crystal; space group; functional; interband ε_2 at 3 eV
Sn3PdCu4La2; P-4m2; ML-r²SCAN; 10.3
AuPd6Se; Fm-3m; ML-r²SCAN; 12.6
BiZnTi4; Cmmm; ML-r²SCAN; 16.3
Au3Pd2Ba2; C2/m; ML-r²SCAN; 9.6
InSi12Ir9Pd6; C2/m; ML-r²SCAN; 13.7
Sn2RuZr; P-6m2; ML-r²SCAN; 17.0
Cu2HGa; P4/mmm; ML-r²SCAN; 11.4
PdAg4Zn5Sc7Mg; P4/mmm; ML-r²SCAN; 9.5
La4Pt3; C2/m; ML-r²SCAN; 6.58
Ru5Zr2AlSi2; P4/mbm; ML-r²SCAN; 20.1
Ir12AuPd3; P4/mmm; ML-r²SCAN; 15.4
Mg2AuPt; P-3m1; ML-r²SCAN; 6.43
KHgBr3; Pm-3m; ML-r2SCAN+rVV10; 1.21
LaNi4In8; I4/mmm; ML-r²SCAN; 18.1
Ni15Cr3Ge3Te14; P4/mmm; ML-r2SCAN+rVV10; 9.8
CoFe2Cr3P4N2; P3m1; ML-r²SCAN; 15.2
SnCuPd4; C2/m; ML-r²SCAN; 9.0
SnZnPd6Ba2; C2/m; ML-r²SCAN; 10.3
AgZrCa2N; P4/mmm; ML-r²SCAN; 7.43
Zn2In3IrSc3; Pmn21; ML-r²SCAN; 14.8
Ga4BaGe4; I4/m; ML-r²SCAN; 22.5
BiMn2La4; Cmcm; ML-r²SCAN; 11.7
TlCdNd; P63/mmc; ML-r²SCAN; 15.1
Ba2Ca6La; C2/m; ML-r²SCAN; 3.11